## Gd₃Si₅/GaP(110)
ML-r²SCAN results
specific interface energy γi: -0.11 J/m²

## Hf2Ni on Si(111), with segregated In
ML-r²SCAN results
specific interface energy γi: 0.05 J/m²

## ZrBi/ZnO(0001)
ML-r²SCAN results
specific interface energy γi: -2.68 J/m²

## TiPt₈/AlN(101̄0)
ML-r²SCAN results
specific interface energy γi: 1.82 J/m²